crystal & space group & method & modulus of rigidity [GPa] \\
\hline
Sc$_{6}$SiBi$_{3}$S$_{2}$ & I4/m, tetragonal & ML-DFT (r2SCAN) & 45 \\